Estimates, from a fitted model

# ML-estimated E_g [eV]; ML-estimated heat conductivity [W/(m K)]
Sr<sub>3</sub>Ca<sub>3</sub>In<sub>2</sub>Ge<sub>3</sub>N<sub>10</sub>: 2.40 3.38
Ce<sub>0.9</sub>Nd<sub>0.1</sub>O<sub>1.9</sub>: 3.19 7.9
RbInTe<sub>2</sub>: 1.88 0.94
cubic Ba<sub>0.4</sub>Sr<sub>0.6</sub>B<sub>6</sub> [Pm-3m, #221]: 1.89 19.4
Ba<sub>0.96</sub>Pd<sub>0.04</sub>NaTeF: 2.62 1.43
Zr0.8Hf0.2S2: 1.71 4.90
Ca<sub>6</sub>F<sub>16</sub>O<sub>9</sub>Sb<sub>2</sub>Ti<sub>3</sub>: 4.08 1.53
Rb2Eu2Ho2Si2S11: 1.85 1.13